Surrogate-model predictions

ML-HSE06 gives Zn interstitial migration in AlAs (aluminum arsenide) (charge state 0) a migration barrier of 0.86 eV. ML-predicted r²SCAN gives Sb migration by the vacancy mechanism in ZrO2 (space group P42/nmc) (tetragonal, on Zr's site, paired with a vacancy of Zr, charge -3) a migration barrier of 3.13 eV. surrogate HSE06 predicts that Mn interstitial migration in GaN (gallium(III) nitride) (charge state 0) has a migration barrier of 0.92 eV. estimated HSE06 gives W interstitial migration in rutile stannic oxide (space group P4₂/mnm) (charge state +2) a migration barrier of 1.49 eV. surrogate r²SCAN gives vacancy-mediated Pd diffusion on the Si sublattice in C54 titanium disilicide (space group Fddd) a migration barrier of 1.2 eV. surrogate HSE06 predicts that vacancy-mediated C diffusion on the Te sublattice in ZnTe (zinc telluride) (charge state -2) has a migration barrier of 2.26 eV. ML-predicted r²SCAN gives Hf interstitial migration in bulk 2H-tungsten diselenide (space group P6₃/mmc) (charge state 0) a migration barrier of 1.81 eV. surrogate r²SCAN gives vacancy-mediated C diffusion on the O sublattice in α-quartz germania (space group P3₁21) (charge state 0) a migration barrier of 3.04 eV. ML-predicted r²SCAN predicts that vacancy-mediated Br diffusion on the Zr sublattice in rock-salt zirconium mononitride (space group Fm3̄m) has a migration barrier of 3.23 eV. ML-r²SCAN predicts that B migration by the interstitial mechanism in Ga2O3 (space group C2/m) (β-phase, charge -1) has a migration barrier of 1.7 eV. ML-predicted HSE06 predicts that Co migration by the interstitial mechanism in Cu2O (space group Pn-3m) (cuprite, charge +3) has a migration barrier of 0.84 eV. ML-estimated r²SCAN predicts that Mn interstitial migration in polar orthorhombic hafnia (space group Pca2₁) (charge state +2) has a migration barrier of 2.72 eV. surrogate r²SCAN gives Ta migration by the interstitial mechanism in MoS2 (space group P63/mmc) (bulk 2H, charge +3) a migration barrier of 1.55 eV. estimated r²SCAN gives Ga interstitial migration in β-silicon nitride (space group P6₃/m) (charge state 0) a migration barrier of 0.25 eV. surrogate HSE06 predicts that O interstitial migration in GaP (gallium(III) phosphide) (charge state -2) has a migration barrier of 1.81 eV. ML-predicted HSE06 gives Ag interstitial migration in rutile titania (space group P4₂/mnm) (charge state +3) a migration barrier of 1.03 eV.